- Co6SiSb [P4/mmm]: ML-r²SCAN characteristic Debye temperature Θ 457 K
- ZnPdIn$_2$ [Cmcm]: ML-r²SCAN elastic modulus c$_{44}$ 28.3 GPa
- Nb$_2$SrBa$_3$O$_9$ [P2$_1$]: ML-r2SCAN shifted to the HSE06 gap index of refraction along c at a wavelength of 589 nm 2.03
- SrZr12 [I4/mmm]: ML-r²SCAN unscreened Drude ħω_p 2.57 eV
- CaGaS$_2$O$_8$ [C2/m]: ML-r2SCAN shifted to the HSE06 gap birefringence Δn at long wavelengths 0.033
- Zn$_2$PAt [I-42d]: ML-r2SCAN+rVV10 shifted to the HSE06 gap refractive index in the long-wavelength limit 2.68
- K2NaV3N6 [Pm]: ML-r2SCAN shifted to the HSE06 gap optical absorption edge at 10 μm⁻¹ (direct transitions only) 2.11 eV
- Cs3ScF6 [P4/mnc]: ML-DD-r2SCANH with spin-orbit coupling bandgap difference (lowest direct − fundamental, DD-r2SCANH) 0.009 eV